Crystal; Space group; Functional; Predicted V(∂E_g^dir/∂V) [eV]
YbBi2O4Cl; P4/mmm; ML-DFT (r2SCAN); -0.63
Cs4CdSb2; No. 6; ML-DFT (r2SCAN); -2.19
Na7AgSb8O24; No. 1; ML-DFT (r2SCAN); -4.14
Ba2GeSb2; No. 101; ML-r2SCAN+rVV10; 0.58
SrTeIrO6; P312; ML-DFT (r2SCAN); 0.28
ClNiCrF6; P-31c; ML-r2SCAN+U; -0.03
BaCaNiO3; No. 12; ML-DFT (r2SCAN); 1.31
AgMgGaF6; No. 163; ML-DFT (r2SCAN); 2.47
BaVOF4; No. 43; ML-r2SCAN+U; 0.37
Ca6NbO8; No. 139; ML-r2SCAN+U; 1.67
YMnAg2F8; No. 12; ML-r2SCAN+U; 1.12
Sr4Te3S4; No. 12; ML-r2SCAN+rVV10; 1.02
MgZnPdF6; No. 163; ML-DFT (r2SCAN); -0.10
AcBiC2O7; No. 4; ML-r2SCAN+U; -2.29
C5H4InO4; No. 92; ML-r2SCAN+rVV10; 0.26
Ba3ZnRu2O9; No. 164; ML-DFT (r2SCAN); 0.48
Mg2NF; No. 122; ML-DFT (r2SCAN); -4.32
SnBr2F8; No. 82; ML-DFT (r2SCAN); 0.13
Li2MoH3F3; P-1; ML-r2SCAN+U; 0.02
CaFe(CO3)2; No. 2; ML-r2SCAN+U; 2.06
C22H19NOS; P1; ML-r2SCAN+rVV10; 0.82
CaSr2(PO4)2; No. 148; ML-r2SCAN+U; -6.53
LuNbBr8; Cmcm; ML-r2SCAN+rVV10; 1.23